These calculated values have been blurred a little, so none is exact

2H-WS$_{2}$, Mo–vacancy complex ($\mathrm{Mo_{W}}$–$\mathrm{V_{W}}$)
functional: approximate HSE06
E$_{b}$ (($\mathrm{Mo_{W}}$-$\mathrm{V_{W}}$)$^{×}$ from $\mathrm{Mo_{W}}^{×}$ + $\mathrm{V_{W}}^{×}$, positive means attraction): -0.33 eV

α-Al$_{2}$O$_{3}$, Mg–Zr complex ($\mathrm{Mg_{Al}}$–$\mathrm{Zr_{Al}}$)
functional: approximate HSE06
E$_{b}$ (($\mathrm{Mg_{Al}}$-$\mathrm{Zr_{Al}}$)′′ from $\mathrm{Mg_{Al}}$′ + $\mathrm{Zr_{Al}}$′, positive means attraction): -0.28 eV

ordered Hf$_{0.5}$Zr$_{0.5}$O$_{2}$ (space group Pc, #7), W–vacancy complex ($\mathrm{W_{Hf}}$–$\mathrm{V_{O}}$), alloy with ordered site occupancy
functional: approximate HSE06
remark: some electrons of W_Hf–v_O(-4) may be the host's own; some electrons of W_Hf(-3) may be the host's own
E$_{b}$ (($\mathrm{W_{Hf}}$-$\mathrm{V_{O}}$)′′′′ from $\mathrm{W_{Hf}}$′′′ + $\mathrm{V_{O}}$′, positive means attraction): 1.99 eV

anatase TiO$_{2}$, H–H complex ($\mathrm{H_{i}}$–$\mathrm{H_{i}}$)
functional: approximate HSE06
E$_{b}$ (($\mathrm{H_{i}}$-$\mathrm{H_{i}}$)$^{••}$ from $\mathrm{H_{i}}^{•}$ + $\mathrm{H_{i}}^{•}$, positive means attraction): -0.23 eV

alpha-quartz GeO$_{2}$, Al–vacancy complex ($\mathrm{Al_{Ge}}$–$\mathrm{V_{O}}$)
functional: approximate HSE06
E$_{b}$ (($\mathrm{Al_{Ge}}$-$\mathrm{V_{O}}$)$^{•}$ from $\mathrm{Al_{Ge}}$′ + $\mathrm{V_{O}}^{••}$, positive means attraction): 1.77 eV

monoclinic HfO2 (space group P21/c), N on O's site next to Sn on Hf's site
functional: approximate HSE06
remark: some electrons of N_O–Sn_Hf(-3) may be the host's own
E$_{b}$ (($\mathrm{N_{O}}$-$\mathrm{Sn_{Hf}}$)′′′ from $\mathrm{N_{O}}$′ + $\mathrm{Sn_{Hf}}$′′, positive means attraction): -0.73 eV

2H-MoS2 (space group P63/mmc), Cl on S's site next to P on S's site
functional: approximate HSE06
E$_{b}$ (neutral defects, positive means attraction): 1.27 eV

beta-Ga2O3 (space group C2/m), Be on Ga's site next to Li on Ga's site
functional: approximate HSE06
E$_{b}$ (($\mathrm{Be_{Ga}}$-$\mathrm{Li_{Ga}}$)′ from $\mathrm{Be_{Ga}}$′ + $\mathrm{Li_{Ga}}^{×}$, positive means attraction): 0.37 eV